Estimated by a model fitted to DFT

Q: What does estimated r²SCAN+rVV10 give for Pm-3m ZrRu(111)/I4/mmm indium(110)?
A: The ideal work of separation is 3.6 J/m2.

Q: What does estimated r²SCAN+rVV10 give for I-42d silver gallium telluride (101)/P42/m palladium sulfide (100)?
A: The ideal work of separation is 0.7 J/m2.

Task: estimate the estimated r²SCAN+rVV10 result for I4/mmm tungsten disilicide (101)/P-3m1 MgO2H2(0001) (remark: this method failed a lab check: work of separation).
Answer: ideal work of separation 0.5 J/m2

Q: What does estimated r²SCAN+rVV10 give for F-43m indium phosphide (110)/Cmcm tin selenide (010)?
A: The ideal work of separation is 0.4 J/m2.

Task: estimate the estimated r²SCAN+rVV10 result for Pnma lanthanum ferrite (110)/C2/c SrGa4O7(100).
Answer: ideal work of separation 2.2 J/m2

Task: estimate the estimated r²SCAN+rVV10 result for Pnnm Pd2B(101) on I41/amd SrCu2O2(100) (remark: this method failed a lab check: work of separation).
Answer: ideal work of separation 1.7 J/m2

Q: What does estimated r²SCAN+rVV10 give for Fm-3m scandium monosulfide (100)/Fd-3m LaNi2(100)?
A: The ideal work of separation is 1.8 J/m2.

Task: estimate the estimated r²SCAN+rVV10 result for P6/mmm NdGa2(10-11) on P21/m Ir4Si5(10-1).
Answer: ideal work of separation 2.6 J/m2